Learned estimates of DFT results for materials that may not exist (not first-principles results).

Formula & Space group & Functional & Result \\
\hline
Y2BiScS6 & Ibca & ML-DFT (r2SCAN) & hole mass 0.97 m_e \\
Ne & Fm-3m & ML-DFT (r2SCAN) & hole mass 7.4 m_e \\
Cs$_3$InI$_4$ & Cmmm & ML-r2SCAN+rVV10 & hole mass 4.1 m_e \\
AsNb3O9 & P-1 & ML-DFT (r2SCAN) & hole mass 3.8 m_e \\
AgCdGaS$_3$ & Cm & ML-HSE06 with spin-orbit coupling where it matters, averaged at 300 K, over all directions & mean hole mass in HSE06 0.81 mₑ \\
Sb2O5 & C2/m & ML-r2SCAN+rVV10 & hole mass 3.6 m_e \\
ordered In$_{0.9375}$Ga$_{0.0625}$N & P3m1 & ML-HSE06 with spin-orbit coupling where it matters, averaged at 300 K, over all directions & mean hole mass in HSE06 1.43 mₑ \\
Ba$_2$ScAlO$_5$ & Cmc2$_1$ & ML-r2SCAN+rVV10 & hole mass 4.2 m_e \\
K$_2$Sr$_2$Li$_2$USb$_2$S$_{10}$ & P$\bar{1}$ & ML-DFT (r2SCAN) & hole mass 3.3 m_e \\
Zn$_5$As$_2$S$_{10}$ & C222 & ML-r2SCAN+rVV10 & hole mass 1.19 m_e \\
cesium gold bromide (CsAuBr₄) & C2/c, no. 15 & ML-r2SCAN+rVV10 & hole mass 3.6 m_e \\
La$_6$Bi$_3$As$_2$PS$_9$ & I$\bar{4}$m2 & ML-r2SCAN+rVV10 & hole mass 0.36 m_e \\
C$_8$H$_{10}$Ag$_2$N$_6$O$_4$S & C2/c & ML-r2SCAN+rVV10 & hole mass 4.7 m_e \\
KZnPSe$_4$ & I4mm & ML-r2SCAN+rVV10 & hole mass 1.13 m_e \\
Y$_7$H$_2$O$_7$F$_5$ & P$\bar{1}$ & ML-DFT (r2SCAN) & hole mass 4.8 m_e \\
Ta3Mo2AsO16 & Cm & ML-r2SCAN+rVV10 & hole mass 4.8 m_e \\
Ba$_5$H$_8$NO$_4$Tl & P2$_1$ & ML-r2SCAN+rVV10 & hole mass 2.57 m_e \\
B$_2$WO$_6$ & P2$_1$2$_1$2$_1$ & ML-DFT (r2SCAN) & hole mass 4.5 m_e \\
Ga$_2$AlAs$_3$ & I$\bar{4}$m2 & ML-r2SCAN+rVV10 & hole mass 0.43 m_e \\
Cs$_5$Na$_2$La$_5$Ag$_3$Br$_{25}$ & P$\bar{3}$1m & ML-r2SCAN+rVV10 & hole mass 5.7 m_e \\
C$_{18}$H$_{12}$FeZr$_3$B$_2$ & P$\bar{1}$ & ML-r2SCAN+rVV10 & hole mass 14.8 m_e \\
YBTeO$_6$ & P$\bar{3}$1c & ML-DFT (r2SCAN) & hole mass 6.7 m_e \\
KMg(NH)(NH$_2$) & Pnma & ML-r2SCAN+rVV10 & hole mass 1.87 m_e \\
K$_2$CuMgCl$_5$ & Cmc2$_1$ & ML-r2SCAN+rVV10 & hole mass 5.4 m_e \\
PdTeICl & P$\bar{1}$ & ML-DFT (r2SCAN) & hole mass 0.96 m_e \\
LiMn$_2$SbO$_6$ & R3 & ML-DFT (r2SCAN) & hole mass 1.41 m_e \\
ZnFe$_3$Sn$_2$Br$_3$Cl$_6$ & Cmc2$_1$ & ML-r2SCAN+rVV10 & hole mass 12.0 m_e \\
Bi$_8$Mo$_4$O$_{23}$(O$_2$) & P1 & ML-r2SCAN+rVV10 & hole mass 7.9 m_e \\
Ca$_2$BiTaO$_6$ & F$\bar{4}$3m & ML-DFT (r2SCAN) & hole mass 1.17 m_e \\
Ho2Sn2O7 & Fd-3m & ML-r2SCAN+rVV10, without spin-orbit coupling, averaged at 300 K, over all directions & mean hole mass 1.74 mₑ \\
CsCr$_{10}$C$_4$I$_{18}$ & P$\bar{1}$ & ML-r2SCAN+rVV10 & hole mass 6.1 m_e \\
SrCa$_7$Be$_3$Zn$_{21}$O$_{32}$ & P2 & ML-DFT (r2SCAN) & hole mass 2.77 m_e \\